Al2Te3 (aluminum telluride) (P3m1) by ML-HSE06 -> electronic permittivity 7.40
ScHf2ZrN5 (Cmcm) by ML-r²SCAN -> electronic permittivity 9.8
Rb2BO2(OH) (Pnma) by ML-HSE06 -> electronic permittivity 2.34
Au2Ta4O11 (Cc) by ML-r²SCAN -> electronic permittivity 6.02
BiBr2 (Fdd2) by ML-r2SCAN+rVV10 and HSE06 -> electronic permittivity 5.62
YAgSe2 (P-42_1m) by ML-r²SCAN -> electronic permittivity by r2SCAN 7.84
La4Y2Te3Se6 (P2_1) by ML-HSE06 -> electronic permittivity 7.89
Ti4Ta2O13 (Ima2) by ML-HSE06, on the structure from r2SCANh -> electronic permittivity in HSE06 5.43
In2GaAsP2 (R3m) by ML-HSE06 -> electronic permittivity 9.9
BeZn4S5 (R32) by ML-HSE06 -> electronic permittivity 5.10
Ca2MgWN4 (Pmn21) by ML-r²SCAN -> electronic permittivity by r2SCAN 4.74
Ba14Ca7Sc2Te8S42O2 (Fm-3m) by ML-r2SCANh -> electronic permittivity 5.47